Predictions of a model fitted to DFT for real and hypothetical materials:

Calculations on the (001) surface plane of orthorhombic Sr2GeSe4 [Pnma] with ML-r²SCAN+rVV10 yield an ionization potential of 5.11 eV.